Estimated by a model fitted to DFT

ML-r2SCAN+rVV10 run on Pm-3m LaPd3(110) on P63/mmc InGaO3(11-20) (remark: this method failed a lab check: work of separation) finished: work of separation = 2.6 J/m²
ML-r2SCAN+rVV10 run on HfIr3 (111) (Pm-3m)/Pd2Ge (11-21) (P-62m) junction finished: work of separation = 3.91 J/m²
ML-r2SCAN+rVV10 run on AlB2 (10-12) (P6/mmm)/SrTe (100) (Fm-3m) junction (remark: this method failed a lab check: work of separation) finished: work of separation = 0.69 J/m²
ML-r2SCAN+rVV10 run on P42/mnm TaO2(100) on P6222 NbSi2(10-10) finished: work of separation = 2.04 J/m²
ML-r2SCAN+rVV10 run on Au (001) on a B-terminated aluminium diboride-type TiB2 (0001) substrate (remark: this method has passed no lab check, and failed one on pairs that react) finished: work of separation = 2.94 J/m²
ML-r2SCAN+rVV10 run on CoB (110) (Pnma)/Zr2InN (0001) (P6_3/mmc) junction finished: work of separation = 5.4 J/m²
ML-r2SCAN+rVV10 run on C2/c Cu6Sn5(100) on P-4m2 AlGaAs2(100) [zincblende (110)] (remark: this method failed a lab check: work of separation) finished: work of separation = 1.18 J/m²
ML-r2SCAN+rVV10 run on PrB6 (111) (Pm-3m)/CsF (100) (Fm-3m) junction (remark: this method failed a lab check: work of separation) finished: work of separation = 0.44 J/m²
ML-r2SCAN+rVV10 run on P63/mmc Mg(0001) on P-31m SrSb2O6(10-12) (remark: this method failed a lab check: work of separation) finished: work of separation = 2.22 J/m²
ML-r2SCAN+rVV10 run on Pb(111) on CdF2(111) (fluorite structure) (remark: this method failed a lab check: a work of adhesion's change between two substrates) finished: work of separation = 0.57 J/m²
ML-r2SCAN+rVV10 run on Ir (111) on a scheelite-type HfGeO4 (112) substrate (remark: this method failed a lab check: a work of adhesion's change between two substrates) finished: work of separation = 1.78 J/m²
ML-r2SCAN+rVV10 run on ZrH2 (112) (I4/mmm)/CaMoO4 (112) (I4_1/a) junction (remark: this method failed a lab check: work of separation) finished: work of separation = 1.48 J/m²
ML-r2SCAN+rVV10 run on Ni3Sn4 (001) (C2/m)/KBr (100) (Fm-3m) junction (remark: this method failed a lab check: work of separation) finished: work of separation = 0.32 J/m²
ML-r2SCAN+rVV10 run on TiIr3 (100) (Pm-3m)/Ir3Ge7 (100) (Im-3m) junction finished: work of separation = 4.11 J/m²
ML-r2SCAN+rVV10 run on FeNi3 (111) (Pm-3m)/HfO2 (001) (P4_2/nmc) junction (remark: this method failed a lab check: work of separation) finished: work of separation = 1.55 J/m²
ML-r2SCAN+rVV10 run on TiH2 (101) (I4/mmm)/BaNb4O6 (001) (P4/mmm) junction finished: work of separation = 1.27 J/m²